# Output of a DFT surrogate for possibly hypothetical materials (not first-principles results)

We ran ML-DFT-r2SCAN on CaSb in contact with amorphous Al₂O₃, interfacial oxygen 4.5 nm⁻² (remark: a learned potential made the glass) and found that its work of separation W_sep without relaxation is 2.54 J/m².
We ran ML-DFT-r2SCAN on La₃Mg in contact with amorphous HfO₂, interfacial oxygen 7 nm⁻² (remark: a learned potential made the glass) and found that its work of separation W_sep without relaxation is 3.34 J/m².
When largely disordered AlPd on amorphous Al2O3 is calculated with ML-DFT-r2SCAN (remark: a learned potential made the glass), the work of separation W_sep without relaxation is 1.80 J/m².
We ran ML-DFT-r2SCAN on BeNb in contact with amorphous ZrO₂, interfacial oxygen 7 nm⁻² (remark: a learned potential made the glass) and found that its work of separation W_sep without relaxation is 3.07 J/m².
When GaW in contact with amorphous SiO₂ is calculated with ML-DFT-r2SCAN (remark: a learned potential made the glass), the work of separation W_sep without relaxation is 0.14 J/m².
When AlLu in contact with amorphous ZrO₂ is calculated with ML-DFT-r2SCAN (remark: a learned potential made the glass), the work of separation W_sep without relaxation is 3.70 J/m².
We ran ML-DFT-r2SCAN on crystalline RuTi in contact with amorphous Al₂O₃ (remark: a learned potential made the glass) and found that its work of separation W_sep without relaxation is 3.46 J/m².
When crystalline Pt₃Ta in contact with amorphous HfSiO₄ is calculated with ML-DFT-r2SCAN (remark: a learned potential made the glass), the work of separation W_sep without relaxation is 1.91 J/m².
We ran ML-DFT-r2SCAN on RuSn in contact with amorphous HfO₂ (remark: a learned potential made the glass) and found that its work of separation W_sep without relaxation is 0.35 J/m².
We ran ML-DFT-r2SCAN on Fe3Zn on amorphous ZrO2 with 2 O/nm² between them (remark: a learned potential made the glass) and found that its work of separation W_sep without relaxation is 2.20 J/m².
We ran ML-DFT-r2SCAN on crystalline MnSbC₂ in contact with amorphous ZrO₂ (remark: a learned potential made the glass) and found that its work of separation W_sep without relaxation is 1.01 J/m².
When BaCu in contact with amorphous SiO₂ is calculated with ML-DFT-r2SCAN (remark: a learned potential made the glass), the work of separation W_sep without relaxation is 2.36 J/m².
When BiCa in contact with amorphous ZrO₂, interfacial oxygen 7 nm⁻² is calculated with ML-DFT-r2SCAN (remark: a learned potential made the glass), the work of separation W_sep without relaxation is 3.22 J/m².
We ran ML-DFT-r2SCAN on crystalline NbIr in contact with amorphous ZrO₂ (remark: a learned potential made the glass) and found that its work of separation W_sep without relaxation is 3.96 J/m².
We ran ML-DFT-r2SCAN on crystalline Ti₃Ru in contact with amorphous HfO₂ (remark: a learned potential made the glass) and found that its work of separation W_sep without relaxation is 4.19 J/m².
We ran ML-DFT-r2SCAN on Ni₃Ir in contact with amorphous SiO₂ (remark: a learned potential made the glass) and found that its work of separation W_sep without relaxation is 0.81 J/m².
We ran ML-DFT-r2SCAN on crystalline MoWC₂ in contact with amorphous Al₂O₃ (remark: a learned potential made the glass) and found that its work of separation W_sep without relaxation is 0.96 J/m².
We ran ML-DFT-r2SCAN on largely disordered BeTa on amorphous ZrO2 with 4.5 O/nm² between them (remark: a learned potential made the glass) and found that its work of separation W_sep without relaxation is 3.55 J/m².
When largely disordered BeZr in contact with amorphous HfO₂, interfacial oxygen 4.5 nm⁻² is calculated with ML-DFT-r2SCAN (remark: a learned potential made the glass), the work of separation W_sep without relaxation is 3.60 J/m².
When crystalline Nb3Ca on amorphous HfO2 is calculated with ML-DFT-r2SCAN (remark: a learned potential made the glass), the work of separation W_sep without relaxation is 3.27 J/m².
We ran ML-DFT-r2SCAN on Pt3Ge on amorphous ZrO2 (remark: a learned potential made the glass) and found that its work of separation W_sep without relaxation is 1.20 J/m².
When GaW in contact with amorphous ZrO₂, interfacial oxygen 4.5 nm⁻² is calculated with ML-DFT-r2SCAN (remark: a learned potential made the glass), the work of separation W_sep without relaxation is 2.58 J/m².
When largely disordered Re₃Ta in contact with amorphous ZrO₂ is calculated with ML-DFT-r2SCAN (remark: a learned potential made the glass), the work of separation W_sep without relaxation is 3.63 J/m².
When crystalline MoAlN₂ in contact with amorphous HfO₂, interfacial oxygen 2 nm⁻² is calculated with ML-DFT-r2SCAN (remark: a learned potential made the glass), the work of separation W_sep without relaxation is 3.94 J/m².
We ran ML-DFT-r2SCAN on Co₃Zr in contact with amorphous ZrO₂, interfacial oxygen 7 nm⁻² (remark: a learned potential made the glass) and found that its work of separation W_sep without relaxation is 3.45 J/m².
When crystalline Cr₃Nb in contact with amorphous HfO₂ is calculated with ML-DFT-r2SCAN (remark: a learned potential made the glass), the work of separation W_sep without relaxation is 3.26 J/m².
We ran ML-DFT-r2SCAN on largely disordered CaOs in contact with amorphous ZrO₂ (remark: a learned potential made the glass) and found that its work of separation W_sep without relaxation is 4.12 J/m².
When Zr₃Ni in contact with amorphous Al₂O₃, interfacial oxygen 4.5 nm⁻² is calculated with ML-DFT-r2SCAN (remark: a learned potential made the glass), the work of separation W_sep without relaxation is 3.02 J/m².
We ran ML-DFT-r2SCAN on crystalline OsIr in contact with amorphous Al₂O₃ (remark: a learned potential made the glass) and found that its work of separation W_sep without relaxation is 1.38 J/m².
When VZn in contact with amorphous HfO₂, interfacial oxygen 4.5 nm⁻² is calculated with ML-DFT-r2SCAN (remark: a learned potential made the glass), the work of separation W_sep without relaxation is 2.83 J/m².
When Ni₃Nb in contact with amorphous ZrO₂, interfacial oxygen 2 nm⁻² is calculated with ML-DFT-r2SCAN (remark: a learned potential made the glass), the work of separation W_sep without relaxation is 3.16 J/m².
When Bi₃Pt in contact with amorphous Al₂O₃ is calculated with ML-DFT-r2SCAN (remark: a learned potential made the glass), the work of separation W_sep without relaxation is 0.17 J/m².